Within ML-r2SCAN, La2AuGe2 (space group C2/m) is found to have an elastic shear modulus of 40.1 GPa. Within ML-r2SCAN+rVV10, a-Si20.7Zr7.3Ti5.3O66.7 (remark: a learned potential made the glass) is found to have an E_form of -3.15 eV per atom.